{"compound": "(101)-oriented U3Fe4Si4 surface", "space_group": "Immm", "method": "ML-DFT (r2SCAN)", "γ_surf [J/m^2]": 1.73}
{"compound": "(11-20)-oriented Li4CuSb surface", "space_group": "P3m1", "method": "ML-DFT (r2SCAN)", "γ_surf [J/m^2]": 0.56}
{"compound": "(001)-oriented Tc3Ni6Mo27Pt2O6 surface", "space_group": "Pmm2", "method": "ML-DFT (r2SCAN)", "γ_surf [J/m^2]": 1.09}
{"compound": "(011)-oriented Cu2AlSi2 surface", "space_group": "Immm", "method": "ML-DFT (r2SCAN)", "γ_surf [J/m^2]": 0.94}
{"compound": "(131)-oriented Ca24Sr7PtO32 surface", "space_group": "Fmmm", "method": "ML-DFT (r2SCAN)", "γ_surf [J/m^2]": 0.75}
{"compound": "Ti2SiTe4", "space_group": "R3m", "system": "(0001) surface", "method": "ML-r2SCAN+rVV10", "γ_surf [J/m^2]": 0.16}
{"compound": "Cu2MnSnTe2Se2", "space_group": "Fmm2", "system": "(111) surface", "method": "ML-DFT (r2SCAN)", "γ_surf [J/m^2]": 0.35}
{"compound": "RbPO2F2", "space_group": "C2/c", "system": "(110) surface", "method": "ML-DFT (r2SCAN)", "γ_surf [J/m^2]": 0.14}